BaCuGaGe2 (space group No. 119)
functional: ML-r²SCAN
elastic modulus c11: 107 GPa

Rh2GaSn (space group Fm-3m)
functional: ML-r²SCAN
elastic modulus c11: 203 GPa

LaZrGe3 (space group P63/mmc)
functional: ML-r²SCAN
elastic modulus c11: 184 GPa

MgV2O2(BeO3) (space group No. 55)
functional: ML-r²SCAN+U
elastic modulus c11: 341 GPa